| Formula | Space group | Method | Remark | Result |
|---|---|---|---|---|
| tetragonal CuGa₆Sc₂₀Te₈ | P4/mbm | ML-r²SCAN | - | ħω_p 1.54 eV |
| HfGe₂ on top of 4H-SiC(0001̄) | - | ML-r2SCAN with HSE06 band edges | this method failed a lab check | barrier height ΦBn 1.50 eV |